# Output of a DFT surrogate

1. nickel arsenide/aluminum nitride (000-1): ML-r2SCAN interface energy 1.99 J/m²
2. ditungsten boride/O-terminated diamond (111): ML-r2SCAN interface energy -3.09 J/m²
3. Sc5Si3 on F-terminated diamond(111): ML-r2SCAN interface energy -4.78 J/m²
4. triiron silicide/InGaP2 (001): ML-r2SCAN interface energy 1.60 J/m²
5. YSb on GaN(000-1): ML-r2SCAN interface energy 0.82 J/m²
6. TiAl on Si(110), with segregated Ag: ML-r2SCAN interface energy 0.50 J/m²
7. osmium dioxide/gallium arsenide (100): ML-r2SCAN interface energy -1.29 J/m²
8. ErAu/zinc telluride (001): ML-r2SCAN interface energy -0.24 J/m²